Surrogate-model predictions

- diamond cubic Si (space group Fd-3m), interstitial Mn next to interstitial O: ML-HSE06 fixed-charge binding energy (q = +1) 0.83 eV
- rutile GeO2 (space group P42/mnm), Ca in place of one Ge atom paired with Hf on the Ge site: ML-predicted HSE06 binding energy evaluated at the valence band's top 0.24 eV
- 2H-AlN, Be occupying one Al site next to interstitial C: ML-estimated HSE06 binding energy (positive if they attract) (Be_Al(-1) + C_i(+2) → Be_Al–C_i(+1)) 3.03 eV
- monoclinic ZrO2, nearest-neighbour configuration of one O atom in place of a host Zr atom and substitutional Y on the Zr site: ML-HSE06 binding energy of the -2 complex 0.36 eV
- anatase TiO2, B on Ti's site next to N on O's site: ML-HSE06 neutral complex dissociation energy 2.22 eV
- α-Al2O3 (space group R-3c), Sn-on-Al substitution and one Cu atom in place of a host Al atom on neighbouring sites: estimated HSE06 binding energy, neutral complex from neutral partners 5.16 eV
- hexagonal La2O3, interstitial Ni atom and N at a site normally held by O on neighbouring sites: estimated HSE06 binding energy (positive if they attract) (N_O(+3) + Ni_i(+2) → N_O–Ni_i(+5)) -0.31 eV
- C (space group Fd-3m), substitutional Sn on the C site adjacent to an interstitial Li atom: ML-HSE06 energy gain upon Sn_C(0) + Li_i(-1) → Sn_C–Li_i(-1) 2.39 eV